Throughout this document, values are a machine-learned model's estimates of what the named functional would produce, not calculations or measurements. Some random noise has been added.

The entry for the In (101)/NbB (010) stack with O at 13.1 atoms per nm² between the layers (remark: this method has passed no lab check, and failed one on pairs that react) records the ML-predicted r²SCAN+rVV10 interfacial work of separation as 1.46 J/m2.
We consider a layer of Cu (001) on a substrate of ZrC (110) with 3.8 atoms/nm² of Cl sandwiched between them (remark: not checked against measurements), for which the ML-predicted DFT (r2SCAN) relaxed adhesion energy (work per area to split the interface, minimized over which surface keeps the impurity) is 1.61 J/m2.
The work of separation after relaxation obtained with ML-predicted r²SCAN+rVV10 for Ni (111) on SnO$_{2}$ (110) with O at a dose of 9.3e14 cm^-2 between them (remark: this method failed a lab check: a work of adhesion's change between two substrates) is 0.90 J/m2.
The ML-predicted DFT (r2SCAN) prediction for the relaxed work of separation (impurity left on the energetically preferred surface) of La (111) deposited over O at a dose of 9.0e14 cm^-2 on B-terminated ZrB$_{2}$ (0001) (remark: not checked against measurements) is 0.4 J/m2.
